Predictions of a model fitted to DFT for materials that may not exist.

1. C12HNF10 (C2): ML-hybrid DFT (HSE06) predicted energy band gap 3.60 eV